Machine-learning estimates, not calculations

NbAs(101) [I41md]/Sn(101) [I41/amd] junction
functional: estimated r2SCAN+rVV10
work of separation: 1.7 J m-2

LaZn(100) [Pm-3m]/Mg(10-10) [P63/mmc] junction
functional: estimated r2SCAN+rVV10
work of separation: 1.8 J m-2

SrMg2As2(0001) [P-3m1]/SiGe(110) [F-43m] junction
functional: estimated r2SCAN+rVV10
work of separation: 1 J m-2

KBrO3(11-20) [R3m]/Ge(100) [Fd-3m] junction
functional: estimated r2SCAN+rVV10
work of separation: 0.9 J m-2

YZn(100) [Pm-3m]/NdSe(100) [Fm-3m] junction
functional: estimated r2SCAN+rVV10
work of separation: 1.5 J m-2

WB2(0001) [P63/mmc]/LuIr2(110) [Fd-3m] junction
functional: estimated r2SCAN+rVV10
work of separation: 5.4 J m-2

P63/mmc PtSn(10-10) on I-42d CuAlSe2(103)
functional: estimated r2SCAN+rVV10
remark: this method failed a lab check: work of separation
work of separation: 0.9 J m-2

Nb3Au(100) [Pm-3n]/BiVO4(010) [Pbcn] junction
functional: estimated r2SCAN+rVV10
remark: this method failed a lab check: work of separation
work of separation: 2.9 J m-2